Machine-learning estimates for possibly hypothetical materials.

[ML-r²SCAN] Ho4Ga2ZnSi2 [Cm, #8] (remark: 4f levels left out): estimated band gap = 0.00 eV